amorphous Si31Ga9Se60 by an ML model of a learned potential -> density ρ 3.38 g/cm3
amorphous Ga15Ge15Te70 by an ML model of a learned potential -> density ρ 5.31 g/cm3